- BaPt2Al2 (space group Pnma): ML-DFT (r2SCAN) mass per unit volume 8.92 g/cm3
- monoclinic nickel(II) bromate (space group P2_1, monoclinic): ML-DFT (r2SCAN) mass per unit volume 4.12 g/cm3
- tetragonal NiEu2Ga (space group P4/mmm, tetragonal): ML-r2SCAN+rVV10 mass per unit volume 7.83 g/cm3
- tetragonal KTaO2F (space group P4/mmm, tetragonal): ML-DFT (r2SCAN) mass per unit volume 6.38 g/cm3
- hexagonal YAu3In2 (space group P6_3/mmc, hexagonal): ML-DFT (r2SCAN) mass per unit volume 12.0 g/cm3
- hexagonal Si9O3N10 (space group P6_3, hexagonal): ML-DFT (r2SCAN) mass per unit volume 2.91 g/cm3
- monoclinic La2Rh3Ga (space group Cm, monoclinic): ML-DFT (r2SCAN) mass per unit volume 9.09 g/cm3
- YSc2MnCSe2N (space group P-6m2): ML-DFT (r2SCAN) mass per unit volume 5.32 g/cm3
- C2H7CeO8S (space group P-1): ML-r2SCAN+rVV10 mass per unit volume 2.96 g/cm3
- orthorhombic Ba2In5Ge (space group Pbam, orthorhombic): ML-DFT (r2SCAN) mass per unit volume 6.25 g/cm3
- orthorhombic Ba2AgGe3 (space group Fmmm, orthorhombic): ML-DFT (r2SCAN) mass per unit volume 5.90 g/cm3
- CuPaAgCl4 (space group C2/m): ML-r2SCAN+U mass per unit volume 4.89 g/cm3
- tetragonal CoRhBi (space group I-4m2, tetragonal): ML-vdW-DF-cx mass per unit volume 11.8 g/cm3
- monoclinic CrTa2S6 (space group C2/m, monoclinic): ML-DFT (r2SCAN) mass per unit volume 5.55 g/cm3
- Ag3TcN4 (space group P-1): ML-DFT (r2SCAN) mass per unit volume 6.86 g/cm3
- cubic FeCr4RhSe8 (space group F-43m, cubic): ML-DFT (r2SCAN) mass per unit volume 5.84 g/cm3